Estimated by a model fitted to DFT

crystal & method & remark & work of separation W$_{sep}$ [J/m²] \\
\hline
hexagonal NiSb(10$\bar{1}$0) on a trigonal CaMg$_{2}$As$_{2}$(0001) substrate & ML-predicted r2SCAN+rVV10 & this method failed a lab check: work of separation & 0.9 \\
cubic TiIr$_{3}$(100) on an orthorhombic Ti$_{6}$Ge$_{5}$(010) substrate & ML-predicted r2SCAN+rVV10 & - & 4.7 \\
cubic Cs$_{2}$GeF$_{6}$(111) on a 4H SiC(0001)A substrate & ML-predicted r2SCAN+rVV10 & - & 0.7 \\
Pm-3n Nb3Ge(111) on Fm-3m LaMg3(100) & ML-predicted r2SCAN+rVV10 & - & 2.5 \\
Ibam Ti6Ge5(010) on Im-3m Na(100) & ML-predicted r2SCAN+rVV10 & - & 1.1 \\
B2 SmRh(100) on a cubic RbAu(110) substrate & ML-predicted r2SCAN+rVV10 & this method failed a lab check: work of separation & 1.4 \\
hexagonal close-packed Os(0001) on a B1 NaI(100) substrate & ML-predicted r2SCAN+rVV10 & this method failed a lab check: work of separation & 0.5 \\
hexagonal Co(10$\bar{1}$1) on an orthorhombic Cu$_{2}$SnTe$_{3}$(010) substrate & ML-predicted r2SCAN+rVV10 & - & 1.8 \\
orthorhombic NbB(010) on an orthorhombic perovskite YScO$_{3}$(001) substrate & ML-predicted r2SCAN+rVV10 & this method failed a lab check: work of separation & 2.6 \\
O-terminated PdCoO$_{2}$(0001) with an Al(001) overlayer & ML-predicted r2SCAN+rVV10 & this method has passed no lab check, and failed one on pairs that react & 4.4 \\
C49 ZrSi$_{2}$(010) on a cubic ZrO$_{2}$(110) substrate & ML-predicted r2SCAN+rVV10 & this method failed a lab check: work of separation & 2 \\
rhombohedral Ni$_{3}$Se$_{2}$(01$\bar{1}$2) on an orthorhombic CaSnO$_{3}$(010) substrate & ML-predicted r2SCAN+rVV10 & this method failed a lab check: work of separation & 0.4 \\
B-terminated HfB$_{2}$(0001) with a CoAl(110) overlayer & ML-predicted r2SCAN+rVV10 & this method has passed no lab check, and failed one on pairs that react & 4.5 \\
orthorhombic CrB(111) on a tetragonal CrO$_{2}$(110) substrate & ML-predicted r2SCAN+rVV10 & - & 2.4 \\
Sr-terminated SrZrO$_{3}$(101) with a NiAl(110) overlayer & ML-predicted r2SCAN+rVV10 & this method failed a lab check: a work of adhesion's change between two substrates & 1.4 \\
rutile-structured GeO$_{2}$(101) with a Li(110) overlayer & ML-predicted r2SCAN+rVV10 & this method failed a lab check: a work of adhesion's change between two substrates & 3.5 \\